Machine-learning estimates, not calculations

ML-estimated r2SCAN+rVV10 run on Pm-3m ThTe(110)/Fd-3m C(111) interface (remark: this method failed a lab check: work of separation) finished: separation work = 3.7 J/m^2
ML-estimated r2SCAN+rVV10 run on P4/nmm PaAs2(001)/P-3m1 CaZn2As2(10-11) interface (remark: this method failed a lab check: work of separation) finished: separation work = 0.9 J/m^2
ML-estimated r2SCAN+rVV10 run on R-3m Ge4As2Te7(0001)/P-3m1 HfS2(0001) interface finished: separation work = 0.3 J/m^2
ML-estimated r2SCAN+rVV10 run on P63/mmc Co(0001)/P6222 NbSi2(10-10) interface finished: separation work = 4.1 J/m^2
ML-estimated r2SCAN+rVV10 run on P63mc ZnO(0001)A/R-3m CsICl2(01-12) interface finished: separation work = 0.6 J/m^2
ML-estimated r2SCAN+rVV10 run on F-43m BP(110)/F-43m AgI(110) interface finished: separation work = 0.6 J/m^2
ML-estimated r2SCAN+rVV10 run on Fm-3m Cs2SnCl6(100)/Fm-3m YN(100) interface finished: separation work = 0.2 J/m^2
ML-estimated r2SCAN+rVV10 run on P63/mmc Dy(10-11)/R-3m RbDyO2(10-11) interface (remark: this method failed a lab check: work of separation) finished: separation work = 1.3 J/m^2
ML-estimated r2SCAN+rVV10 run on Pnnm CrB4(101)/I-42d CuBSe2(101) interface (remark: this method failed a lab check: work of separation) finished: separation work = 1.8 J/m^2
ML-estimated r2SCAN+rVV10 run on Pm-3m ZrIr3(100)/I-4 Ni3P(110) interface finished: separation work = 3.8 J/m^2
ML-estimated r2SCAN+rVV10 run on Fm-3m TmN(100)/Pnma ScAlO3(100) interface finished: separation work = 1.3 J/m^2
ML-estimated r2SCAN+rVV10 run on Pnma Ru2Si(100)/P-4m2 AlInP2(100) [zincblende (110)] interface (remark: this method failed a lab check: work of separation) finished: separation work = 3.3 J/m^2
ML-estimated r2SCAN+rVV10 run on Im-3m Ta(110) on P-1 CaGe2O5(010) (remark: this method failed a lab check: work of separation) finished: separation work = 2.6 J/m^2
ML-estimated r2SCAN+rVV10 run on Pnma PdGe(101)/Fm-3m Th(100) interface finished: separation work = 2.9 J/m^2
ML-estimated r2SCAN+rVV10 run on I4/mmm MoSi2(110)/Pm-3n Nb3Sn(100) interface finished: separation work = 3.5 J/m^2
ML-estimated r2SCAN+rVV10 run on Fm-3m Ir(110)/Fm-3m Ir2P(111) interface finished: separation work = 4.4 J/m^2
ML-estimated r2SCAN+rVV10 run on R32 Ni3S2(21-31)/Im-3m Cr(100) interface finished: separation work = 3.1 J/m^2
ML-estimated r2SCAN+rVV10 run on P4/mbm V3B2(100)/Im-3m Na(100) interface finished: separation work = 1.6 J/m^2
ML-estimated r2SCAN+rVV10 run on I-4 Ni3P(101)/P4/mmm NbRu(110) interface finished: separation work = 4.4 J/m^2
ML-estimated r2SCAN+rVV10 run on Pnma NiSi(001)/Cmcm CaTi2O4(021) interface finished: separation work = 2.9 J/m^2
ML-estimated r2SCAN+rVV10 run on Pm-3m HfRu(110)/Fm-3m CsF(100) interface (remark: this method failed a lab check: work of separation) finished: separation work = 0.8 J/m^2
ML-estimated r2SCAN+rVV10 run on Fd-3m LiZn(111)/I4/mmm Dy2O2Te(101) interface (remark: this method failed a lab check: work of separation) finished: separation work = 1.1 J/m^2
ML-estimated r2SCAN+rVV10 run on Fm-3m LaMg3(111) on Pm-3m ZrRu(110) finished: separation work = 2.6 J/m^2
ML-estimated r2SCAN+rVV10 run on zinc blende-type SiC(110) covered by La(111) (remark: this method failed its lab check) finished: ideal work of separation (W_sep) = 2.9 J/m^2
ML-estimated r2SCAN+rVV10 run on P4/mmm CoPt(101)/Fm-3m Pt(111) interface finished: separation work = 3.8 J/m^2
ML-estimated r2SCAN+rVV10 run on HfGeO4(001) covered by Ta(110) (remark: this method failed a lab check: a work of adhesion's change between two substrates) finished: ideal work of separation (W_sep) = 3.3 J/m^2
ML-estimated r2SCAN+rVV10 run on P-6m2 NbN(10-10) on P21/c As2S3(010) (remark: this method failed a lab check: work of separation) finished: separation work = 0.3 J/m^2
ML-estimated r2SCAN+rVV10 run on R-3 Pd20Te7(01-12) on P4/mmm CoPt(001) finished: separation work = 3.2 J/m^2
ML-estimated r2SCAN+rVV10 run on Im-3m Cs(100)/P-3m1 Zr5Te6(10-11) interface finished: separation work = 0.7 J/m^2
ML-estimated r2SCAN+rVV10 run on Pnma Co2Si(100)/Pm-3m MgAg(100) interface finished: separation work = 3 J/m^2
ML-estimated r2SCAN+rVV10 run on P-43m Cu3NbSe4(100) on P4/nmm SrHCl(001) finished: separation work = 0.6 J/m^2
ML-estimated r2SCAN+rVV10 run on P42/mnm CoF2(100)/Fd-3m Ge(110) interface finished: separation work = 1.1 J/m^2